README: all listed values are machine-learned estimates of what the stated method would give and should not be cited as calculations or measurements. Some random noise has been added.

Modelling the W(110)/Y2SiO5(-111) interface after the addition of a sheet density of 1.1e15 Al atoms per cm² (remark: not checked against measurements) with ML-estimated r2SCAN, one finds that the relaxed film-substrate work of separation is 1.39 J/m^2.
The entry for a Cu–Br defect pair (Cu_{Ge}–Br_{Si}) in zinc-blende Si0.5Ge0.5 (ordered alloy) records the ML-estimated HSE06 binding energy (positive if they attract) (between neutral defects) as about 2.6 eV.
For the Al(001)-on-β-gallia-structured Ga2O3(010) interface carrying an amount of B equivalent to 1.25 ML (remark: this method failed a lab check: a work of adhesion's change between two substrates), we find the ML-estimated r2SCAN+rVV10 relaxed work of separation (impurity left on the energetically preferred surface) to be 1.68 J/m^2.
Using ML-estimated HSE06, we find that the pair binding energy (energy cost of separating the pair) for neutral pair from neutral constituents for the Ti_{i}-v_{P} associate in 3C-gallium phosphide is 2.7 eV.
ML-estimated HSE06 | the defect in diamond-cubic germanium made by adding an interstitial Cu atom to a vacant site bordered by one N in substitutional positions | trapping energy (energy released when the neutral cluster binds one more neutral interstitial) | 3.2 eV
The interfacial segregation energy for one Sc atom in an interstitial position at the ZrGe2 (C49)/Ge(110) interface (remark: an idealized interface), according to ML-estimated r2SCAN, is -2.2 eV.
With ML-estimated HSE06, the complex binding energy (energy released on pairing) for neutral pair from neutral constituents for a Cl–Ru defect pair (Cl_O–Ru_i) in zircon (ZrSiO4) is about -0.6 eV.
Checked the ML-estimated HSE06 complex binding energy (neutral pair from neutral constituents, energy cost of separating the pair) for N_i–Pt_i in rutile (titania) and got 3.6 eV.
ML-estimated r2SCAN predicts the dopant segregation energy (positive if the dopant prefers the semiconductor interior to every interface site) for Bi on a host lattice site at the interface of Re on SiGe(110) (remark: an idealized interface) to be -1.3 eV.
Our ML-estimated r2SCAN estimate of the interfacial segregation energy (energy at the preferred interface site, taking the semiconductor interior as zero) for the B_i defect at the buried interface of Au3Zn-covered Si(111) (remark: an idealized interface) is -2.4 eV.
Property: E_bind (neutral pair from neutral constituents, > 0 is attractive); system: a vacancy–Pd defect pair (V_Ga–Pdᵢ) in beta-Ga₂O₃ (C2/m); ML-estimated HSE06 value: 9.06 eV.
Using ML-estimated r2SCAN, we find that the relaxed work of adhesion for the Nb(110)-on-LaScO3(010) interface carrying 4.6 atoms of C per square nanometre (remark: not checked against measurements) is about 2.67 J/m^2.
At the ML-estimated HSE06 level, the binding energy of the complex (isolated defects minus complex) for neutral defects for substitutional Mg on the B site paired with Ta at an interstitial site (Mg_B–Ta_i) in zinc-blende boron nitride is about 5.7 eV.
